Learned estimates of DFT results for possibly hypothetical materials (not first-principles results):

## GaPoS (R-3m)
ML-r2SCAN+rVV10 results
widest phonon gap: 52 cm-1

## Y4SiO4 (P2_1/c)
ML-DFT-r2SCAN results
widest phonon gap: 11 cm-1

## aluminum chloride oxide (Pmmn)
ML-r2SCAN+rVV10 results
widest phonon gap: 13 cm-1

## Y2HfS5 (Pnma)
ML-DFT-r2SCAN results
widest phonon gap: 5 cm-1

## SrNbAuBi (F-43m)
ML-r2SCAN+rVV10 results
widest phonon gap: 15 cm-1

## GaBaAuHf (F-43m)
ML-r2SCAN+rVV10 results
widest phonon gap: 15 cm-1

## LaCoTeO6 (R3)
ML-r2SCAN+U results
widest phonon gap: 66 cm-1

## Rb3CaMn2F9 (P-3m1)
ML-r2SCAN+U results
widest phonon gap: 36 cm-1

## MnPdIO6 (C2/c)
ML-r2SCAN+U results
widest phonon gap: 48 cm-1

## VZnHgS2O2 (P1)
ML-r2SCAN+rVV10 results
widest phonon gap: 188 cm-1

## Mg3LaScS6 (R-3c)
ML-r2SCAN+rVV10 results
widest phonon gap: 6 cm-1

## Lu2GeSe (R-3m)
ML-DFT-r2SCAN results
widest phonon gap: 8 cm-1

## Eu2Cr6Si2NiO22 (P-42_1m)
ML-r2SCAN+U results
widest phonon gap: 159 cm-1

## H15C15BrN3O3 (P1)
ML-DFT-r2SCAN results
widest phonon gap: 1264 cm-1

## CoSiB2Ir2Rh2 (P4mm)
ML-DFT-r2SCAN results
widest phonon gap: 78 cm-1

## Y2Pd2In (Cmmm)
ML-DFT-r2SCAN results
widest phonon gap: 2 cm-1